Regarding Nb0.87B1.9O0.1, its ML-estimated stiffness coefficient C12 is 110 GPa.